Surrogate-model predictions

| Formula | Space group | Case | Functional | Result |
|---|---|---|---|---|
| wurtzite GaN | P63mc | Sr on Ga's site next to Zr on Ga's site | ML-predicted HSE06 | pair binding energy for Sr(Ga)⁻¹ + Zr(Ga)⁺¹ ⇌ (Sr(Ga)–Zr(Ga))⁰ (isolated defects minus complex) 0.54 eV |
| diamond cubic Si | Fd-3m | I on Si's site next to Zn on Si's site | surrogate HSE06 | pair binding energy for I(Si)⁺² + Zn(Si)⁻¹ ⇌ (I(Si)–Zn(Si))⁺¹ (isolated defects minus complex) 2.93 eV |